non-crystalline Ge₂₁Si₃₆Te₄₃ was studied in ML-r²SCAN+rVV10 (remark: a learned potential made the glass), where its Young's modulus equals 35 GPa.
Within ML-r²SCAN+rVV10, non-crystalline 48.3SnO₂·39.3ZnO·10.7Ga₂O₃·1.7In₂O₃ (remark: a learned potential made the glass) is found to have a Young's modulus of 117 GPa.
Within ML-r²SCAN+rVV10, non-crystalline 43.9Ga₂O₃·56.1SnO₂ (remark: a learned potential made the glass) is found to have a Young's modulus of 129 GPa.
Within ML-r²SCAN+rVV10, non-crystalline In₉Ge₁₃Te₁₃S₆₅ (remark: a learned potential made the glass) is found to have a Young's modulus of 19 GPa.
Within ML-r²SCAN, amorphous Fe68Ga20Zr12 (remark: a learned potential made the glass; the modulus is about 15% above a fully relaxed glass's) is found to have a Young's modulus of 120 GPa.
Within ML-r²SCAN+rVV10, non-crystalline Sb₅₀Se₅₀ (remark: a learned potential made the glass) is found to have a Young's modulus of 21 GPa.
Within ML-r²SCAN+rVV10, non-crystalline Hf₀.₈₇Ti₀.₁₃O₁.₈₅₄N₀.₀₉₈ (remark: a learned potential made the glass) is found to have a Young's modulus of 151 GPa.
amorphous As37Ga11Te26Se26 was studied in ML-r²SCAN+rVV10 (remark: a learned potential made the glass), where its Young's modulus equals 22 GPa.
Within ML-r²SCAN+rVV10, amorphous Ta51Zr29Hf16Si4 oxide (remark: a learned potential made the glass) is found to have a Young's modulus of 109 GPa.
Within ML-r²SCAN+rVV10, non-crystalline Sn₃₅Ge₉Se₅₆ (remark: a learned potential made the glass) is found to have a Young's modulus of 24 GPa.
non-crystalline 86SiO₂·14WO₃ was studied in ML-r²SCAN+rVV10 (remark: a learned potential made the glass), where its Young's modulus equals 58 GPa.
non-crystalline W₄₇Si₁₁As₄S₃₈ was studied in ML-r²SCAN+rVV10 (remark: a learned potential made the glass), where its Young's modulus equals 100 GPa.
Within ML-r²SCAN+rVV10, amorphous Ta52Pt48 oxide (remark: a learned potential made the glass) is found to have a Young's modulus of 84 GPa.
Within ML-r²SCAN+rVV10, non-crystalline Hf₀.₈₈Al₀.₁₂O₁.₂₀₃N₀.₄₉₁ (remark: a learned potential made the glass) is found to have a Young's modulus of 164 GPa.
Within ML-r²SCAN, amorphous Fe69P26Cr5 (remark: a learned potential made the glass; the modulus is about 15% above a fully relaxed glass's) is found to have a Young's modulus of 150 GPa.
non-crystalline Zn₁₉Ge₃Sb₄₈S₃₀ was studied in ML-r²SCAN+rVV10 (remark: a learned potential made the glass), where its Young's modulus equals 37 GPa.
non-crystalline 94.2SnO₂·4.2In₂O₃·1.6Ga₂O₃ was studied in ML-r²SCAN+rVV10 (remark: a learned potential made the glass), where its Young's modulus equals 128 GPa.
amorphous Ni54Al29Zr12Co5 was studied in ML-r²SCAN (remark: a learned potential made the glass; the modulus is about 15% above a fully relaxed glass's), where its Young's modulus equals 124 GPa.
non-crystalline 67.7ZrO₂·28.1TiO₂·4.2Nb₂O₅ was studied in ML-r²SCAN+rVV10 (remark: a learned potential made the glass), where its Young's modulus equals 132 GPa.
Within ML-r²SCAN+rVV10, non-crystalline Ta₃₈Y₃₅Se₂₇ (remark: a learned potential made the glass) is found to have a Young's modulus of 78 GPa.
amorphous In79Al11Sn10 oxide was studied in ML-r²SCAN+rVV10 (remark: a learned potential made the glass), where its Young's modulus equals 113 GPa.
non-crystalline 56.8TiO₂·18.3Al₂O₃·24.9HfO₂ was studied in ML-r²SCAN+rVV10 (remark: a learned potential made the glass), where its Young's modulus equals 141 GPa.
non-crystalline 83Al₂O₃·17Y₂O₃ was studied in ML-r²SCAN+rVV10 (remark: a learned potential made the glass), where its Young's modulus equals 142 GPa.
Within ML-r²SCAN+rVV10, non-crystalline 43SiO₂·33GeO₂·15TiO₂·9CaO (remark: a learned potential made the glass) is found to have a Young's modulus of 59 GPa.
Within ML-r²SCAN+rVV10, non-crystalline C₆₄H₃₆ (density 1.743 g/cm³) (remark: a learned potential made the glass) is found to have a Young's modulus of 105 GPa.
Within ML-r²SCAN, a-W₆₇Ti₃₃ (remark: a learned potential made the glass; the modulus is about 15% above a fully relaxed glass's) is found to have a Young's modulus of 166 GPa.
Within ML-r²SCAN+rVV10, non-crystalline 88Ta₂O₅·12Al₂O₃ (remark: a learned potential made the glass) is found to have a Young's modulus of 92 GPa.
non-crystalline In₄₆As₁₅S₃₉ was studied in ML-r²SCAN+rVV10 (remark: a learned potential made the glass), where its Young's modulus equals 45 GPa.
amorphous Sn56Al24Si20 oxide was studied in ML-r²SCAN+rVV10 (remark: a learned potential made the glass), where its Young's modulus equals 118 GPa.
Within ML-r²SCAN+rVV10, non-crystalline Si₁₂As₂₉Te₅₉ (remark: a learned potential made the glass) is found to have a Young's modulus of 19 GPa.
Within ML-r²SCAN+rVV10, non-crystalline Bi₃₁Te₃₁Se₃₈ (remark: a learned potential made the glass) is found to have a Young's modulus of 22 GPa.
non-crystalline 60.8MgO·17Na₂O·22.2SiO₂ was studied in ML-r²SCAN+rVV10 (remark: a learned potential made the glass), where its Young's modulus equals 83 GPa.